Machine-learning estimates, not calculations

{"formula": "P63/mmc V2AlC(0001) on P63/mcm Mn5Ge3(10-10)", "xc": "ML-predicted r2SCAN+rVV10", "work of separation W_sep [J m-2]": 4.07}
{"formula": "Pm-3n V3Sb(110) on a Fm-3m NbC(100) substrate", "xc": "ML-predicted r2SCAN+rVV10", "work of separation W_sep [J m-2]": 4.12}
{"formula": "I-42d ZnSnP2(100) on I4mm BaSrTi2O6(110) [perovskite (100)]", "xc": "ML-predicted r2SCAN+rVV10", "work of separation W_sep [J m-2]": 0.55}
{"formula": "P63/mcm Zr5Al3C(10-10) on a P63/mmc Hf(0001) substrate", "xc": "ML-predicted r2SCAN+rVV10", "work of separation W_sep [J m-2]": 3.53}
{"formula": "P-6m2 MoP(10-11) on a P41212 SiO2(101) substrate", "xc": "ML-predicted r2SCAN+rVV10", "remark": "this method failed a lab check: work of separation", "work of separation W_sep [J m-2]": 2.39}
{"formula": "V(110) on V2C(111) (ζ-Fe2N structure)", "xc": "ML-predicted r2SCAN+rVV10", "remark": "this method has passed no lab check, and failed one on pairs that react", "work of separation W_sep [J m-2]": 4.82}
{"formula": "P-62m TaN(10-10) on a P4/mbm V3B2(100) substrate", "xc": "ML-predicted r2SCAN+rVV10", "work of separation W_sep [J m-2]": 4.6}
{"formula": "I4/mcm Co2B(110) on a P21/m V2O5(001) substrate", "xc": "ML-predicted r2SCAN+rVV10", "remark": "this method failed a lab check: work of separation", "work of separation W_sep [J m-2]": 2.13}
{"formula": "Pd(111) on Sr-ended SrSnO3(010) (orthorhombic perovskite structure)", "xc": "ML-predicted r2SCAN+rVV10", "remark": "this method failed a lab check: a work of adhesion's change between two substrates", "work of separation W_sep [J m-2]": 1.03}
{"formula": "P6/mmm YB2(10-11) on a Fm-3m La(110) substrate", "xc": "ML-predicted r2SCAN+rVV10", "work of separation W_sep [J m-2]": 1.91}
{"formula": "film of Y(0001) on molybdenum disilicide-structured MoSi2(001)", "xc": "ML-predicted r2SCAN+rVV10", "remark": "this method has passed no lab check, and failed one on pairs that react", "work of separation W_sep [J m-2]": 3.8}
{"formula": "Fm-3m SrSe(100) on a Pnnm FeAs2(101) substrate", "xc": "ML-predicted r2SCAN+rVV10", "work of separation W_sep [J m-2]": 0.76}
{"formula": "Cmcm Nb2B3(010) on an I4/mmm OsAl2(001) substrate", "xc": "ML-predicted r2SCAN+rVV10", "remark": "this method failed a lab check: work of separation", "work of separation W_sep [J m-2]": 4.82}
{"formula": "Fm-3m Al(100) on Cmcm Fe3Al2Si4(001)", "xc": "ML-predicted r2SCAN+rVV10", "work of separation W_sep [J m-2]": 2.95}
{"formula": "Pm-3m LuMg(100) on P4/nmm Ba2OTe(001)", "xc": "ML-predicted r2SCAN+rVV10", "remark": "this method failed a lab check: work of separation", "work of separation W_sep [J m-2]": 0.58}
{"formula": "Pnma Cr3C2(001) on I-4 Zr3Te(110)", "xc": "ML-predicted r2SCAN+rVV10", "work of separation W_sep [J m-2]": 4.29}